ML estimates for materials that may not exist (not simulated directly):

When triclinic C6H5IN2O2 [#2] is calculated with ML-r²SCAN + SOC, the valence spin splitting is 0.0 meV.
We ran ML-r²SCAN + SOC on monoclinic LiSr2TcN4 [#11] and found that its valence spin splitting is 0.0 meV.